A fitted model's guesses for real and hypothetical materials

Ca₂NdV₃O₁₁ (space group C2, No. 5), silicon-on-vanadium substitution (Si_V), in the growth that favours it most; ML-r²SCAN with HSE06 band edges (remark: further charges may be stable); formation energy (EF = Eg/2) 0.7 eV
Sc₂TeS₂ (space group Immm, No. 71), tantalum-on-scandium substitution (Ta_Sc), in the growth that favours it most; ML-r²SCAN+rVV10 with HSE06 band edges (remark: further charges may be stable); formation energy (EF = Eg/2) 0.5 eV
ordered Hg₀.₅Zn₀.₅Se (space group Pna2₁, No. 33), hydrogen in an interstitial position (Hᵢ), in the growth that favours it most; ML-r²SCAN+rVV10 with HSE06 band edges (remark: further charges may be stable); formation energy (EF = Eg/2) 1.2 eV
yttrium fluorocarbonate (space group P-62m, No. 189), fluorine interstitial (Fᵢ), in the growth that favours it most; ML-r²SCAN with HSE06 band edges (remark: further charges may be stable); formation energy (EF = Eg/2) 0.9 eV
LiBe₄N₃ (space group P3m1, No. 156), vacant nitrogen site (Vac_N), in the growth that favours it most; ML-r²SCAN with HSE06 band edges (remark: further charges may be stable); formation energy (EF = Eg/2) 1.4 eV
AgCu₂PS₄ (space group Pmn2₁, No. 31), nitrogen-on-sulfur substitution (N_S), in the growth that favours it most; ML-r²SCAN with HSE06 band edges (remark: further charges may be stable); formation energy (EF = Eg/2) 1.5 eV
Au₇S₁₀ (space group R32, No. 155), magnesium in an interstitial position (Mgᵢ), in the growth that favours it most; ML-r²SCAN+rVV10 with HSE06 band edges (remark: further charges may be stable); formation energy (EF = Eg/2) 1.5 eV
ordered Mg₀.₅Zn₀.₅S (space group F-43m, No. 216), fluorine-on-sulfur substitution (F_S); an ML model of the study of a defect (r²SCAN, against HSE06's band edges, with one trapped carrier's self-interaction removed) (remark: further charges may be stable); energy of formation of the defect with the Fermi energy at the gap centre, in the growth limit that favours it 0.9 eV